Cu6ZrWS8 [F-43m], temperature: 300 K
functional: ML-r²SCAN
kL (no isotope scattering): 3.23 W m⁻¹ K⁻¹

SrW2O6 [C2/m], temperature: 300 K
functional: ML-r2SCAN+U
kL (no isotope scattering): 5.2 W m⁻¹ K⁻¹